Cs3K4Hf5Sn2S17 in P-1 by ML-r2SCAN+rVV10 -> energy distance from the lowest conduction band to the next 0.53 eV